# Predictions of a model fitted to DFT for possibly hypothetical materials (not simulated directly)

- amorphous Sc96Al4 oxide: ML-r²SCAN+rVV10 (remark: a learned potential made the glass) energy of formation -3.75 eV atom⁻¹
- amorphous La52Zr37Nb11 oxide: ML-r²SCAN+rVV10 (remark: a learned potential made the glass) energy of formation -3.64 eV atom⁻¹
- amorphous Ge0.4Te0.35Se0.14P0.11: ML-r²SCAN+rVV10 (remark: a learned potential made the glass) energy of formation 0.04 eV atom⁻¹
- amorphous Ge0.87Sn0.1Si0.03Ox: ML-r²SCAN+rVV10 (remark: a learned potential made the glass) energy of formation -1.73 eV atom⁻¹
- amorphous B68Si32 oxynitride with 8% N: ML-r²SCAN+rVV10 (remark: a learned potential made the glass) energy of formation -2.51 eV atom⁻¹
- amorphous Hf0.4Zr0.36La0.24O1.88: ML-r²SCAN+rVV10 (remark: a learned potential made the glass) energy of formation -3.74 eV atom⁻¹
- amorphous C0.68Si0.23O0.09 (mass density 2.133 g cm⁻³): ML-r²SCAN+rVV10 (remark: a learned potential made the glass) energy of formation 0.15 eV atom⁻¹
- amorphous hafnium tellurium oxynitride (Hf0.78Te0.22O1.581N0.279): ML-r²SCAN+rVV10 (remark: a learned potential made the glass) energy of formation -2.94 eV atom⁻¹
- amorphous Hf0.36Al0.34Si0.3O1.83: ML-r²SCAN+rVV10 (remark: a learned potential made the glass) energy of formation -3.31 eV atom⁻¹
- amorphous germanium magnesium oxynitride (Ge0.93Mg0.07O0.681N0.833): ML-r²SCAN+rVV10 (remark: a learned potential made the glass) energy of formation -0.94 eV atom⁻¹
- amorphous Nb0.52Ta0.48Ox: ML-r²SCAN+rVV10 (remark: a learned potential made the glass) energy of formation -2.92 eV atom⁻¹
- amorphous Ge0.47Te0.4Sb0.13: ML-r²SCAN+rVV10 (remark: a learned potential made the glass) energy of formation 0.09 eV atom⁻¹
- amorphous Si84Bi16 oxide: ML-r²SCAN+rVV10 (remark: a learned potential made the glass) energy of formation -2.76 eV atom⁻¹
- amorphous silicon boron phosphorus oxynitride (Si0.82B0.15P0.03O0.814N0.751): ML-r²SCAN+rVV10 (remark: a learned potential made the glass) energy of formation -1.88 eV atom⁻¹
- amorphous N0.5K0.39H0.11 (mass density 2.849 g cm⁻³): ML-r²SCAN+rVV10 (remark: a learned potential made the glass) energy of formation -0.32 eV atom⁻¹
- amorphous Si68W20Ca12 oxide: ML-r²SCAN+rVV10 (remark: a learned potential made the glass) energy of formation -2.81 eV atom⁻¹
- amorphous Sb0.48Ge0.28Se0.24: ML-r²SCAN+rVV10 (remark: a learned potential made the glass) energy of formation 0.03 eV atom⁻¹
- amorphous phosphorus zirconium oxynitride (P0.55Zr0.45O1.711N0.376): ML-r²SCAN+rVV10 (remark: a learned potential made the glass) energy of formation -2.68 eV atom⁻¹
- amorphous In0.73Y0.27Ox: ML-r²SCAN+rVV10 (remark: a learned potential made the glass) energy of formation -2.32 eV atom⁻¹
- amorphous Ni0.65Zr0.23Ti0.12: ML-r2SCAN (remark: a learned potential made the glass) energy of formation -0.32 eV atom⁻¹
- amorphous Zn87Y13 oxide: ML-r²SCAN+rVV10 (remark: a learned potential made the glass) energy of formation -1.87 eV atom⁻¹
- amorphous silicon boron oxynitride (Si0.95B0.05O0.828N0.765): ML-r²SCAN+rVV10 (remark: a learned potential made the glass) energy of formation -1.92 eV atom⁻¹
- amorphous Fe0.81B0.1Co0.09: ML-r2SCAN (remark: a learned potential made the glass) energy of formation 0.07 eV atom⁻¹
- amorphous Fe84Co6Ge4Ta6: ML-r2SCAN (remark: a learned potential made the glass) energy of formation 0.10 eV atom⁻¹